Machine-learning estimates, not calculations

| formula | method | remark | interfacial work of separation [J/m2] |
|---|---|---|---|
| yttrium(0001)/rock salt-structured titanium carbide (001) interface | estimated r²SCAN+rVV10 | this method has passed no lab check, and failed one on pairs that react | 2.75 |